Estimates, from a fitted model

Quick answer: Fe2.92Al0.816Ge0.204Te2 has a room-temperature ML-estimated Debye temperature of 189 kelvin.
Quick answer: LuGe4Pd has a room-temperature ML-estimated Debye temperature of 272 kelvin.
Quick answer: PSn2Al2 has a room-temperature ML-estimated Debye temperature of 277 kelvin.
Quick answer: CaIn4Fe has a room-temperature ML-estimated Debye temperature of 242 kelvin.